Crystal; Space group; System; Method; Remark; (-1/0) level relative to the valence band maximum [eV]
InSe; P63/mmc; As on Se's site; ML-r2SCAN+rVV10 with HSE06 band edges; further charges may be stable; 0.19